* GaS4ScSn (P2_1), evaluated at temperature T = 300 K: ML-r²SCAN+rVV10 κ_lat (c axis) 0.9 W/(m K)
* Ba3Ga2Se6 (C2/m): ML-r²SCAN+rVV10 estimated hydrostatic deformation potential of the lowest direct gap (dE/d ln V) 1.4 eV
* F-43m AgI(110)/Fddd BaAu2P4(001) heterointerface: ML-r²SCAN+rVV10 with HSE06 band edges conduction-band offset (AgI minus BaAu2P4) 0.9 eV
* Lu6In5CrO18 (Cm): ML-r²SCAN Poisson's ratio 0.32